NiAgBi2 (P-3m1) by ML-r2SCAN → mean linear CTE at 300 K 16 ppm/°C
InAu4Y5 (P-6) by ML-r2SCAN → B0 83 GPa
HfIr3 in contact with ZnSe (110) by ML-r2SCAN → interfacial energy per unit area (γ_int) 1.0 J m⁻²
melt-quenched amorphous Ge32Si13Te16Se39 by an ML model of a learned potential → mass density (ρ) 4.3 g/cc
VSn3Zn5N9 (Cmm2) by ML-HSE06+D3 → estimated band gap 2.1 eV
Ge3B6C (P2/c) by ML-r2SCAN (remark: without LO-TO splitting) → highest-frequency Γ mode without LO–TO splitting 1272 cm^-1
CaTiO3 (001)–CuZn (110) interface by ML-r2SCAN+rVV10 with HSE06 band edges → Schottky barrier Φn 0.3 eV
Te3IrPdCuInSnSb (P3m1) by ML-HSE06 → estimated band gap 0.0 eV
Sn2Ge2TeSe3 (P21/m) by ML-r2SCAN → hole eff. mass 0.3 m_e
TiSiN2 (Pnma), neutral nitrogen vacancy, nitrogen chemical potential at its upper limit by ML-r2SCAN → formation enthalpy 3.1 eV
MgAs4 (P41212), C on As's site by ML-DD-RSH-CAM (remark: further charges may be stable) → E(0/-) - E_VBM 0.5 eV
BaNb2O11P2 (R-3m) by ML-r2SCAN → effective mass of electrons 1.0 m_e
double-layer ZrSe by ML-r2SCAN+rVV10 (remark: this method failed a lab check) → work of adhesion (Wad) 0.48 J m⁻²
GeSr64 (P-43m) by ML-r2SCAN (remark: without LO-TO splitting) → highest-frequency Γ mode without LO–TO splitting 140 cm^-1
RuSc6Se5(11-1) surface (C2/m) by ML-r2SCAN → surface energy per unit area 0.7 J m⁻²
Ba3Se4S2 (I-42d) by ML-HSE06+D3 → estimated band gap 2.0 eV